A fitted model's guesses for known or invented materials (not first-principles results).

We ran ML-r²SCAN+rVV10 on the (001) surface of Zn3P2S8 in P-4n2 and found that its VBM depth below vacuum is 6.19 eV. When the (31-1) facet of copper scandium selenide (CuScSe₂) in P2/m is calculated with ML-r2SCAN, the VBM depth below vacuum is 5.06 eV. When the (112) surface of K2Cr3O10 in P21/c is calculated with ML-r2SCAN, the VBM depth below vacuum is 7.63 eV. We ran ML-r2SCAN on the (110) facet of cesium zirconium antimonide (Cs₂ZrSb₂) in Ibam and found that its VBM depth below vacuum is 2.26 eV. When the (001) facet of sodium thallium gadolinium fluoride (NaTl₂GdF₆) in P1 is calculated with ML-r²SCAN+rVV10, the VBM depth below vacuum is 6.26 eV. When the (100) surface of Sr2V2O7 in P-1 is calculated with ML-r²SCAN+rVV10, the VBM depth below vacuum is 6.96 eV. When the (010) facet of scandium sesquitelluride (Sc₂Te₃) in Fddd is calculated with ML-r2SCAN, the VBM depth below vacuum is 5.14 eV. When the (20-1) surface of AcMoO4Br in C2/m is calculated with ML-r2SCAN, the VBM depth below vacuum is 7.49 eV. When the (001) facet of K₂RbYSi₁₀Ge₆ in P2 is calculated with ML-r2SCAN, the VBM depth below vacuum is 1.69 eV. When the (10-1) facet of bismuth indium sulfide (BiIn₃S₆) in P2₁/m is calculated with ML-r²SCAN+rVV10, the VBM depth below vacuum is 6.19 eV. We ran ML-r2SCAN on the (3-1-24) facet of lutetium copper oxide (Lu₃CuO₅) in R-3 and found that its VBM depth below vacuum is 4.38 eV. When the (20-21) facet of bismuth tellurium iodide (BiTeI) in P3m1 is calculated with ML-r²SCAN+rVV10, the VBM depth below vacuum is 5.70 eV.